ML-r2SCAN gives Te solute in Al at 750 K a Gibbs free energy of grain boundary segregation of -1.07 eV.
ML-r2SCAN gives Mo solute in Al at 700 K a Gibbs free energy of grain boundary segregation of -0.34 eV.
ML-r2SCAN predicts that Ir solute in Ni at 850 K has a Gibbs free energy of grain boundary segregation of -0.20 eV.
ML-r2SCAN gives Na in Mo at 750 K a Gibbs free energy of grain boundary segregation of -1.13 eV.
ML-r2SCAN predicts that V solute in Ni at 550 K has a Gibbs free energy of grain boundary segregation of -0.19 eV.
ML-r2SCAN gives Mo solute in Pd at 550 K a Gibbs free energy of grain boundary segregation of -0.18 eV.
ML-r2SCAN predicts that vanadium in hexagonal close-packed cobalt at 650 K has a Gibbs free energy of grain boundary segregation of -0.16 eV.
ML-r2SCAN predicts that Y in hcp Co at 700 K has a Gibbs free energy of grain boundary segregation of -1.36 eV.
ML-r2SCAN gives N in W at 550 K a Gibbs free energy of grain boundary segregation of -2.86 eV.
ML-r2SCAN predicts that Mg solute in Al at 450 K has a Gibbs free energy of grain boundary segregation of -0.34 eV.
ML-r2SCAN gives Tc solute in Ru at 400 K a Gibbs free energy of grain boundary segregation of -0.10 eV.
ML-r2SCAN predicts that Zn in W at 600 K has a Gibbs free energy of grain boundary segregation of -0.91 eV.